Rough figures, taken from calculations and perturbed at random

At the approximate HSE06 level, Mg substituting for Al paired with interstitial H at nearest-neighbour distance in θ-Al2O3 shows a binding energy for Mg_Al(-1) + H_i(-1) → Mg_Al–H_i(-2) of -0.71 eV.

At the approximate HSE06 level, the nearest-neighbour pair of a single P atom replacing Si and a vacancy left by a missing C atom in 4H-SiC shows a binding energy (positive if they attract) (P_Si(+1) + v_C(-1) → P_Si–v_C(0)) of 1.54 eV.